{"compound": "Zr6Fe5Co", "space_group": "Immm", "system": "(010) surface", "method": "ML-DFT-r2SCAN", "surface energy [J/m²]": 1.93}
{"compound": "LaWN3", "space_group": "R3m", "system": "(11-20) surface", "method": "ML-DFT-r2SCAN", "surface energy [J/m²]": 1.47}